Compound & Symmetry & Case & Functional & Remark & Result \\
\hline
CaCu2SiP & I4mm & - & ML-r2SCAN & - & Im ε_inter at ħω = 1 eV 9.1 \\
orthorhombic Sc12Ge3Ru8C8 & Immm & - & ML-r²SCAN+D4 & - & D_calc 6.10 g cm⁻³ \\
orthorhombic ScAlN2 (010) [wurtzite (10-10)] covered by rhombohedral SrCN2 (11-20) & - & - & ML-r²SCAN+rVV10 with HSE06 band edges & - & conduction-band offset (SrCN2 minus ScAlN2) -0.72 eV \\
Si3SnS3O & Cmc21 & - & ML-r²SCAN+rVV10 and r²SCAN & - & frequency of the most intense IR-active phonon 782 cm^-1 \\
rhombohedral perovskite LaCuO3 (01-12) on SnSe (100) (Pnma) & - & - & ML-r²SCAN+rVV10 with HSE06 band edges & this method failed a lab check & barrier height Φ_Bp 0.29 eV \\
tetragonal TiCoSb3Ru3 & I4/mmm & - & ML-r2SCAN & probably metallic, and in good metals electrons carry most of the heat & κ_ph,min 0.85 W/(m K) \\
tetragonal HfYTaO6 & P4_2nm & - & ML-r²SCAN+U shifted to the HSE06 gap & - & predicted absorption onset relative to the band gap 0.372 eV \\
TiIr/GaN (10-10) Schottky contact & - & - & ML-r²SCAN with HSE06 band edges & this method failed a lab check & barrier height Φ_Bp 2.42 eV \\
monoclinic Zn3(PO4)2 & C2/c & (001) facet, from the bulk band edges & ML-HSE06 & - & conduction band minimum below the vacuum level 3.28 eV \\
Rb2TeBi3 & P21/c & at 300 K & ML-r2SCAN & - & four-phonon scattering as a percentage of all scattering of heat-carrying phonons 13.7 \\
monoclinic MnGe12Ir7N12 & P2/m & - & ML-r2SCAN & - & density of states at the Fermi level 0.133 per eV per atom \\
tetragonal Cs2AgBr7 & I4/mmm & - & ML-HSE06 & - & optical birefringence 1.057 \\
CsAsPo2 & R-3m & - & ML-r²SCAN+rVV10 shifted to the HSE06 gap & - & direct absorption edge (α = 10 μm⁻¹) 1.19 eV \\
tetragonal La2SbTe3 & P4/nmm & - & ML-r²SCAN+rVV10 & - & incompressibility K 59 GPa \\
trigonal CaGePdO6 & P-31c & - & ML-r2SCAN & - & S-wave velocity V_S 3.31 km s⁻¹ \\
cubic Ge (110) covered by tetragonal AgAlS2 (110) & - & - & ML-r²SCAN+rVV10 with HSE06 band edges & - & conduction-band offset (AgAlS2 minus Ge) 0.56 eV \\